Predictions of a model fitted to DFT for real and hypothetical materials:

[ML-r2SCAN+rVV10] P63/mmc Hf(10-10)/Fm-3m NbC(100) interface (remark: this method failed a lab check): ideal work of separation (W_sep) = 3.75 J m-2
[ML-r2SCAN] Sr3Si2B6O16 (P-1, no. 2), neutral Sr vacancy, Sr-rich regime: defect formation enthalpy ΔHf = 11.22 eV